Crystal; Space group; Theory; Remark; Predicted minimum direct band gap [eV]
tetragonal GaSbSe4; #82; ML-HSE06; -; 1.89
Sr2YAgS4; P2/m; ML-r2SCAN; -; 1.70
orthorhombic Mn2SiO5; #26; ML-HSE06; -; 2.88
orthorhombic CaMnOS; #62; ML-GW (G₀W₀@r2SCAN); -; 3.72
rhombohedral Mn7(P3O6)2(OH)8; #148; ML-r2SCAN+U+rVV10; -; 3.93
RbTb2CuSe4; Cmcm; ML-HSE06; 4f levels left out; 1.83
monoclinic Hf2O3(OH)2; #14; ML-HSE06; -; 6.09
triclinic Cu3SnSi2O9; #2; ML-r2SCAN+U; -; 2.37
tetragonal BaCa2La6Te12; #122; ML-r2SCAN+rVV10; -; 1.29
triclinic thallium(I) metaborate; #2; ML-r2SCAN; -; 3.08
monoclinic GdIr3S6; #12; ML-HSE06; -; 1.97
triclinic NaCa2Ti2GaO12; #1; ML-HSE06; -; 4.43
PtZrSn2O6; Pc; ML-r2SCAN+rVV10; -; 1.42
YPSnS3; P-1; ML-HSE06; -; 1.92
cubic Ca3Co2Cu5O11; #227; ML-r2SCAN+U; -; 0.95
monoclinic Pb2Si3O8; #12; ML-r2SCAN+U+rVV10; -; 3.50
monoclinic Ra4SnGeS8; #3; ML-HSE06; -; 3.22
monoclinic RbSb3Au2S9; #14; ML-r2SCAN+rVV10; -; 1.44
monoclinic Ba3Li4Al3Si3O18F; #4; ML-r2SCAN; -; 3.98
monoclinic MnNb4N12; #4; ML-HSE06; -; 1.24
tetragonal CuAlS2P4; #82; ML-r2SCAN; -; 1.42
monoclinic MgSb2Te4; #12; ML-r2SCAN+rVV10; -; 0.86
monoclinic C8H3BrS3; #14; ML-r2SCAN+rVV10; -; 2.38
As2AlTe2BrI4; C2/c; ML-r2SCAN+rVV10; -; 1.19